Machine-learning estimates, not calculations

We ran ML-predicted r²SCAN+rVV10 on Pmmn Cu3Al(100) on Fm-3m Ag(111) and found that its work of separation is 2.36 J m⁻².
We ran ML-predicted r²SCAN+rVV10 on the V$_{3}$S(110)/BaSe(100) interface (remark: this method failed a lab check: work of separation) and found that its work of separation is 0.87 J m⁻².